Surrogate-model predictions

4H-SiC, Ga-for-C substitution neighboring a Ga-for-C substitution by ML-DFT-HSE06 => binding energy (positive if they attract) (Ga_C(-1) + Ga_C(0) → Ga_C–Ga_C(-1)) 0.44 eV
GaSb, Ta-for-Ga substitution neighboring Cr in an interstitial position by surrogate DFT-HSE06 (remark: shallow levels aren't counted) => transition level above valence band (+1/0) 0.46 eV
β-Ga2O3, Fe-for-Ga substitution neighboring a Fe-for-Ga substitution by ML-DFT-HSE06 => binding energy (positive if they attract) (between neutral defects) 0.1 eV
monoclinic HfO2, Li-for-Hf substitution neighboring a Te-for-O substitution by ML-predicted DFT-HSE06 => binding energy (positive if they attract) (Li_Hf(-1) + Te_O(+4) → Li_Hf–Te_O(+3)) 6.11 eV